Surrogate-model predictions for possibly hypothetical materials.

[ML-DFT (r2SCAN)] Sb2O3 (antimony trioxide) (I-4m2, tetragonal): formation enthalpy = -1.3 eV atom⁻¹